Estimates, from a fitted model

props['Mn0.92Fe2.08P']['ML-estimated modulus of rigidity'] = '90 GPa'